Neural-network predictions for possibly hypothetical materials (not calculations).

ML-r2SCAN meta-GGA predicts that AcAsS in P6/mmm has a ΔH$_f$ of -1.9 eV atom⁻¹.
ML-r2SCAN+rVV10 predicts that Li4Al10Ge3Se18S2 in C222 has a ΔH$_f$ of -1.0 eV atom⁻¹.
ML-r2SCAN meta-GGA gives Sr$_2$Zr$_2$Zn$_2$Ge$_5$ in P4/nmm a ΔH$_f$ of -0.6 eV atom⁻¹.
ML-r2SCAN meta-GGA gives Sr2GaSi in Amm2 a ΔH$_f$ of -0.5 eV atom⁻¹.